Q: What does ML-DFT (r2SCAN) give for P1 Ti3 (space group P4₂/n, No. 86)?
A: The predicted bandgap energy is 0.00 eV.

Task: estimate the ML-r2SCAN+rVV10 result for C₁₄H₁₈N₄O₂ (space group P-1, No. 2).
Answer: effective hole mass 7.5 mₑ

Q: What does ML-DFT (r2SCAN) give for the (01-12) surface of Hf2Cr3Ge (space group R-3m)?
A: The surface energy per unit area is 2.02 J/m2.

Task: estimate the ML-DFT (r2SCAN) result for Mg2 N4 Sr1 W1 (space group Pmn2₁, No. 31).
Answer: electron band mass 1.13 mₑ

Q: What does ML-DFT (PBEsol) give for the (001) surface of ScVCa (space group I4/mmm)?
A: The electron work function is 2.81 eV.

Task: estimate the ML-DFT (r2SCAN) result for Ca1 Pd2 Y1 (space group P4/mmm, No. 123).
Answer: intrinsic resistivity at 300 K 8.7 micro-ohm cm

Task: estimate the ML-hybrid DFT (HSE06) result for O on F's site in K2GeF6 (space group P-3m1) (remark: further charges may be stable).
Answer: (0/−) acceptor level above the valence band 4.79 eV

Task: estimate the ML-DFT (r2SCAN) result for C8 Cu1 Pt4 Se8 Ta16 (space group R3m, No. 160).
Answer: modulus of elasticity in shear 53 GPa

Task: estimate the ML-DD-RSH-CAM result for C on O's site in Au2O3 (space group Fdd2) (remark: further charges may be stable).
Answer: (+/0) donor level above the valence band 1.03 eV

Q: What does ML-r2SCAN with HSE06's shift give for amorphous Si53Ta47 oxide (remark: a learned potential made the glass; this method failed a lab check)?
A: The predicted Tauc gap is 5.12 eV.

Q: What does ML-DD-RSH-CAM give for Pb vacancy in PbMgGeS4 (space group I-4) (remark: further charges may be stable)?
A: The (0/−) acceptor level above the valence band is 0.90 eV.

Task: estimate the ML-DFT (r2SCAN) result for Cu4 Ir1 La5 (space group P4/mmm, No. 123).
Answer: formation energy -0.24 eV/atom

Q: What does ML-DFT (r2SCAN) give for Pt3Ta on amorphous SiO2 (remark: a learned potential made the glass)?
A: The ideal work of separation with unrelaxed surfaces is 0.63 J/m2.

Q: What does ML-DFT (r2SCAN) give for Co3 Si2 U1 (space group C2/m, No. 12)?
A: The intrinsic resistivity at 300 K is 79 micro-ohm cm.

Task: estimate the ML model of a dielectric-dependent hybrid + spin-orbit coupling result for the interface of LaScO₃ with BaSn₀.₅Zr₀.₅O₃, (001) orientation, at the in-plane lattice constant of PrScO₃ (remark: this method failed a lab check).
Answer: conduction-band edge of BaZr₀.₅Sn₀.₅O₃ above that of LaScO₃ 0.03 eV

Q: What does ML-DFT (r2SCAN) give for a neutral copper-site vacancy in Au1 Cu4 Nb4 Rb10 Sb1 Te20 (space group C2, No. 5) (Cu-rich)?
A: The formation enthalpy is 1.17 eV.

Q: What does ML-r2SCAN+rVV10 give for As4 Co1 Sr2 (space group C222, No. 21)?
A: The predicted bandgap energy is 0.00 eV.

Q: What does ML-DFT (r2SCAN) give for amorphous Ti66B29W5 (remark: a learned potential made the glass)?
A: The density (d) is 5.33 g/cc.

Q: What does ML-r2SCANh give for MgCdHf2(SO4)6 (space group R3)?
A: The formation energy is -2.03 eV/atom.

Q: What does ML-r2SCAN+rVV10 give for SnS₂ monolayer/ZrN(100)?
A: The work of separation without relaxation is 2.96 J/m2.

Task: estimate the ML-DD-RSH-CAM result for a zirconium dopant on an yttrium site in YOF (yttrium oxyfluoride) (space group P4/nmm, No. 129) (remark: further charges may be stable).
Answer: (+/0) donor level above the valence band 6.50 eV

Task: estimate the ML-DFT (LDA) result for the Mn1 Pd1 Ru1 Sn1 (112) surface (space group I-4m2, No. 119).
Answer: electron work function 4.80 eV

Task: estimate the ML-DFT (r2SCAN) result for amorphous Ge₂₃Si₃₃Se₄₄ (at.%) (remark: a learned potential made the glass).
Answer: static dielectric constant 11.4

Task: estimate the ML-hybrid DFT (HSE06) result for a (010) slab of PdO₂ (palladium dioxide) (space group Pnnm, No. 58) (from the bulk band edges).
Answer: ionisation energy 8.64 eV